Estimated by a model fitted to DFT

Compound & Theory & Remark & Work of separation [J m-2] \\
\hline
C2/m As2Te3(201) on R-3 SbI3(10-11) & surrogate r²SCAN+rVV10 & - & 0.19 \\
Hf (10$\bar{1}$0) grown on Ti$_{2}$AlN (10$\bar{1}$0) & surrogate r²SCAN+rVV10 & - & 2.88 \\
Ge (100) grown on CuInSe$_{2}$ (101) & surrogate r²SCAN+rVV10 & - & 1.06 \\
film of Li (110) on V$_{2}$C (111) (ζ-Fe2N type) & surrogate r²SCAN+rVV10 & this method has passed no lab check, and failed one on pairs that react & 2.16 \\
BaBiO$_{3}$ (111) grown on TbNiSb (110) & surrogate r²SCAN+rVV10 & - & 2.95 \\
BaSnO$_{3}$ (100) grown on rhombohedral CuAlO$_{2}$ (01$\bar{1}$2) & surrogate r²SCAN+rVV10 & - & 1.95 \\
Cmc21 Si2N2O(100) on R-3c NaNO3(10-11) & surrogate r²SCAN+rVV10 & - & 1.62 \\
RuSb$_{2}$ (110) grown on Na$_{2}$S (110) & surrogate r²SCAN+rVV10 & - & 0.58 \\
Fm-3m CaS(100) on P-3m1 CaI2(0001) & surrogate r²SCAN+rVV10 & - & 0.22 \\
film of Ca (001) on C-terminated Ti$_{3}$AlC (001) (antiperovskite type) & surrogate r²SCAN+rVV10 & this method has passed no lab check, and failed one on pairs that react & 1.56 \\
SiTe$_{2}$ (10$\bar{1}$0) grown on HfTe$_{5}$ (010) & surrogate r²SCAN+rVV10 & - & 0.2 \\
TaP (101) grown on Au (111) & surrogate r²SCAN+rVV10 & - & 2.56 \\
film of Cd (0001) on Mo$_{5}$Si$_{3}$ (101) (W5Si3 type) & surrogate r²SCAN+rVV10 & this method has passed no lab check, and failed one on pairs that react & 2.17 \\
Fm-3m Rh2P(100) on Fd-3m ZnGa2O4(100) & surrogate r²SCAN+rVV10 & this method failed a lab check: work of separation & 2.39 \\
R-3m Sb2Te3(0001) on Fm-3m HfO2(111) & surrogate r²SCAN+rVV10 & - & 0.31 \\
Fe$_{3}$Al (111) grown on t-ZrO$_{2}$ (101) & surrogate r²SCAN+rVV10 & this method failed a lab check: work of separation & 1.58 \\
TmAu (110) grown on LaVO$_{4}$ (001) & surrogate r²SCAN+rVV10 & this method failed a lab check: work of separation & 1.55 \\
TbMg (100) grown on CsAu (100) & surrogate r²SCAN+rVV10 & this method failed a lab check: work of separation & 1.31 \\
Gd$_{3}$NbO$_{7}$ (100) grown on CdF$_{2}$ (110) & surrogate r²SCAN+rVV10 & - & 1.71 \\
AgGaTe$_{2}$ (110) grown on BiOF (001) & surrogate r²SCAN+rVV10 & - & 0.34 \\
LaCu$_{2}$ (0001) grown on PdCoO$_{2}$ (01$\bar{1}$5) & surrogate r²SCAN+rVV10 & - & 3.81 \\
RuO$_{2}$ (110) grown on Ru (10$\bar{1}$1) & surrogate r²SCAN+rVV10 & - & 3.01 \\
AuSn$_{4}$ (001) grown on InGaO$_{3}$ (0001) & surrogate r²SCAN+rVV10 & this method failed a lab check: work of separation & 0.91 \\
RuAl (110) grown on CuInSe$_{2}$ (101) & surrogate r²SCAN+rVV10 & this method failed a lab check: work of separation & 1.69 \\